Machine-learning estimates for possibly hypothetical materials.

monoclinic intermetallic Sc5Ca6 (space group C2/m, No. 12) by ML-r2SCAN → room-temperature resistivity 81 micro-ohm cm
(4-3-11)-oriented Chevrel-type Mo6NaS8 surface by ML-RPBE → adsorption energy of atomic carbon at the GGA-RPBE level 3.20 eV
Ag2Al2SeS3 (space group C2), Ta on Al's site by ML-HSE06 (remark: further charges may be stable) → (+/0) donor level above the valence band 1.72 eV
tetragonal Sn(100) deposited on CsCl-type VTc(111) by ML-r2SCAN+rVV10 (remark: this method failed a lab check) → work of separation per unit area 3.48 J/m^2
Pb(001)/WSi2(001) by ML-r2SCAN+rVV10 (remark: this method failed a lab check) → interface separation energy 1.39 J/m^2
(010)-oriented orthorhombic ZnSbO3F surface (space group Pca21, No. 29), from the bulk band edges by ML-r2SCAN+rVV10 → ionisation energy 8.38 eV
HfMgFe2O6 (space group Cm), Ti on Hf's site, in the growth that favours it most by ML-r2SCAN with HSE06 band edges (remark: further charges may be stable) → defect formation energy with E_F halfway between the VBM and CBM 0.39 eV
triclinic PbC12N4H10Br2 (space group P-1, No. 2) by ML-r2SCAN+rVV10 → effective hole mass 2.59 m_e